| Crystal | Symmetry | Functional | Elastic modulus [GPa] |
|---|---|---|---|
| HfCaCu₂Ge₂ | No. 164 | ML-DFT (r2SCAN) | 141 |
| Sc₂CoRu₂Si | No. 63 | ML-DFT (r2SCAN) | 172 |